Ni2RhZn6 (P-3m1) by ML-DFT-r2SCAN => sunlight absorbed by an opaque piece 36.0 %
La3Y5TiAu5 (P4mm) by ML-DFT-r2SCAN => Debye temperature 185 K
LiAc2NbO6 (P21/c) by ML-DFT-r2SCAN => strongest infrared line 251 cm-1
rhombohedral Sc2VRuO6 (No. 146) by ML-r2SCAN+U => zero point energy 68.2 meV/atom